Estimated by a model fitted to DFT

formula & theory & work of separation [J/m²] \\
\hline
P63/mmc Hf2S(10-10) on Im-3m V(100) & ML-r²SCAN+rVV10 & 3.2 \\